Learned estimates of DFT results (not simulated directly):

stack of two GeNi₂Te₄ monolayers / ML-r2SCAN+rVV10 (remark: this method failed a lab check) / work of adhesion 0.454 J m-2
stack of two LiAuBr₄ monolayers / ML-r2SCAN+rVV10 (remark: this method failed a lab check) / work of adhesion 0.226 J m-2
stack of two CaHBr monolayers / ML-r2SCAN+rVV10 (remark: this method failed a lab check) / work of adhesion 0.278 J m-2
stack of two Nb₂AgS₄ monolayers / ML-r2SCAN+rVV10 (remark: this method failed a lab check) / work of adhesion 0.406 J m-2
stack of two CrSiCl₃ monolayers / ML-r2SCAN+rVV10 (remark: this method failed a lab check) / work of adhesion 0.188 J m-2
stack of two VSiSe₃ monolayers / ML-r2SCAN+rVV10 (remark: this method failed a lab check) / work of adhesion 0.281 J m-2
bilayer ThTe2I2 / ML-r2SCAN+rVV10 (remark: this method failed a lab check) / work of adhesion 0.214 J m-2
stack of two ThPd₂Te₃ monolayers / ML-r2SCAN+rVV10 (remark: this method failed a lab check) / work of adhesion 0.409 J m-2